entry: Ta$_{2}$Sr$_{3}$O$_{8}$ | ML-estimated forbidden gap | 4.80 electronvolts
entry: orthorhombic Mg$_{2}$CuO$_{3}$ (Pmmn) | ML-estimated forbidden gap | 1.42 electronvolts
entry: Li0.1Na0.9TmO2 (Fm-3m) | ML-estimated forbidden gap | 8.76 electronvolts
entry: RbTaSeO5 | ML-estimated forbidden gap | 4.12 electronvolts
entry: LaCuTe2 (P21/c) | ML-estimated forbidden gap | 1.01 electronvolts
entry: K$_{4}$Hg$_{0.7}$Cu$_{0.3}$S$_{4}$HO$_{0.5}$ | ML-estimated forbidden gap | 1.48 electronvolts
entry: Sr$_{3}$Na$_{6}$Sb$_{4}$S$_{16}$ | ML-estimated forbidden gap | 2.23 electronvolts
entry: SnZr$_{0.34}$Ti$_{0.66}$Se$_{3}$ | ML-estimated forbidden gap | 1.00 electronvolts
entry: VBr3Cl2O11 | ML-estimated forbidden gap | 3.05 electronvolts
entry: KNbPbO4 | ML-estimated forbidden gap | 3.34 electronvolts
entry: NaGaSn$_{2}$N$_{4}$ | ML-estimated forbidden gap | 1.68 electronvolts
entry: Cd$_{4}$Al$_{5}$CsSe$_{12}$ | ML-estimated forbidden gap | 3.05 electronvolts